amorphous LuO0.91N0.39–GaN interface by ML-r2SCAN with hybrid band edges (remark: a learned potential made the glass; this method failed a lab check) => ΔE_c (Lu1O0.91N0.39 relative to GaN) 0.80 eV
amorphous Nb0.8Y0.2O2.3–GaN interface by ML-r2SCAN with hybrid band edges (remark: a learned potential made the glass; this method failed a lab check) => ΔE_c (Nb0.8Y0.2O2.3 relative to GaN) 0.94 eV